Neural-network predictions

With ML-DFT-r2SCAN, we obtain for the neutral V_{Pd} defect in Pd₂AuZr [Fm3̄m] (Pd-rich) a ΔE_f of 1.34 eV.
Calculations on the neutral v_{V} defect in Ag₂CuV₃MgSr₂O₁₁ [P1̄] (V-rich) with ML-DFT-r2SCAN yield a ΔE_f of 5.88 eV.
With ML-DFT-r2SCAN, we obtain for a neutral N vacancy in Ti3Sr3N [Fd-3m] (N-rich) a ΔE_f of 3.85 eV.
Calculations on a neutral O vacancy in SrMnGeO5 [C2/c] (O-rich) with ML-DFT-r2SCAN yield a ΔE_f of 2.45 eV.